# A fitted model's guesses for possibly hypothetical materials

When amorphous La75Co25 oxide is calculated with ML-r2SCAN with HSE06's shift (remark: a learned potential made the glass; this method failed a lab check), the estimated E<sub>Tauc</sub> is 4.12 eV.
We ran ML-r2SCAN+rVV10 on the Au(111)–BaF<sub>2</sub>(111) (fluorite type) interface (remark: this method failed a lab check) and found that its work of separation is 0.44 J m⁻².
We ran ML-r²SCAN on monoclinic Ir<sub>3</sub>FeVCa<sub>11</sub>O<sub>21</sub> [P2<sub>1</sub>/c] (remark: without LO-TO splitting) and found that its top zone-centre optical mode is 726 cm-1.
When ZrNCl monolayer supported on Td-WTe<sub>2</sub> is calculated with ML-r2SCAN+rVV10 with HSE06 band edges (remark: this method failed a lab check), the φ<sub>Bn</sub> is 0.21 eV.
We ran ML-r²SCAN on Ba3Ni2O6 [R-3c] and found that its direction-averaged phonon thermal conductivity of the isotopically pure crystal at room temperature from the Boltzmann transport equation with r2SCAN is 3.7 W m-1 K-1.
We ran ML-r²SCAN on HfO<sub>2</sub> covered by CaMo (remark: a learned potential made the glass) and found that its work of separation W<sub>sep</sub> without relaxation is 2.78 J m⁻².
We ran ML-r²SCAN on hexagonal AlP(0001) surface [P6<sub>3</sub>mc] and found that its ionization energy is 5.74 eV.
When SrTiGeO5 [C2/c] is calculated with ML-r²SCAN, the valence-band hole effective mass is 2.97 m_0.